| compound | space group | theory | result |
|---|---|---|---|
| CuHg2AlTe4 | I-42m | ML-r²SCAN | high-frequency dielectric constant ε∞ (r2SCAN) 11.5 |
| KAg2FeV2O8 | P-3 | ML-r2SCAN+U and HSE06 | clamped-ion dielectric permittivity ε(∞) 4.38 |
| Sr4SbNSe | Cmcm | ML-HSE06 | clamped-ion dielectric permittivity ε(∞) 6.44 |
| SrAg2CS4 | I222 | ML-HSE06 | clamped-ion dielectric permittivity ε(∞) 5.41 |
| RbMoO2(AsO4) | P3 | ML-r²SCAN | high-frequency dielectric constant ε∞ (r2SCAN) 3.19 |
| Ni(NO3)2 | P-3 | ML-HSE06, on the structure from r2SCAN+U+rVV10 | high-frequency dielectric constant (HSE06) 2.86 |
| LiC3S3N3H3Br | R3m | ML-r2SCAN and r2SCAN+rVV10 | clamped-ion dielectric permittivity ε(∞) 3.25 |
| La2ZrO5 | C2/m | ML-HSE06 | clamped-ion dielectric permittivity ε(∞) 3.92 |
| Ag2HgGeSe4 | I-4 | ML-HSE06 | clamped-ion dielectric permittivity ε(∞) 8.6 |
| ordered Mg0.25Zn0.75Te | Pmn2_1 | ML-HSE06 | clamped-ion dielectric permittivity ε(∞) 6.59 |
| LaCr3O6 | Ima2 | ML-HSE06 | clamped-ion dielectric permittivity ε(∞) 4.69 |
| CaAsNO5 | Imma | ML-HSE06 | clamped-ion dielectric permittivity ε(∞) 2.79 |
| PbMoO4 | I4_1/a | ML-r²SCAN | high-frequency dielectric constant ε∞ (r2SCAN) 4.88 |
| YZnTeS | P2_1/c | ML-r²SCAN | high-frequency dielectric constant ε∞ (r2SCAN) 10.8 |
| C8H8O2Se | P21/m | ML-HSE06 | clamped-ion dielectric permittivity ε(∞) 3.03 |
| Gd8Al7MoO24 | P-1 | ML-HSE06 | clamped-ion dielectric permittivity ε(∞) 4.08 |
| Zr2In7Ge2IrO14 | F-43m | ML-HSE06 | clamped-ion dielectric permittivity ε(∞) 5.62 |
| RbScO2 | Pa-3 | ML-HSE06 | clamped-ion dielectric permittivity ε(∞) 3.03 |
| In2TeS4 | Pnna | ML-r²SCAN | high-frequency dielectric constant ε∞ (r2SCAN) 6.92 |
| LiCa2AgP2 | Imm2 | ML-r²SCAN | clamped-ion dielectric permittivity ε(∞) 9.1 |
| TaZnSi2CO10 | P-1 | ML-r²SCAN | high-frequency dielectric constant ε∞ (r2SCAN) 2.75 |
| MgAs2O7 | P2_1 | ML-HSE06 | clamped-ion dielectric permittivity ε(∞) 2.64 |
| Sr2Sn3O8 | C2/m | ML-r²SCAN | high-frequency dielectric constant ε∞ (r2SCAN) 3.41 |
| CaYBiS4 | P2/m | ML-r²SCAN | high-frequency dielectric constant ε∞ (r2SCAN) 6.56 |